Values estimated by a neural network for known or invented materials.

## amorphous Ni93Ta7 oxide
ML-r2SCAN results
remark: a learned potential made the glass
static dielectric constant: 13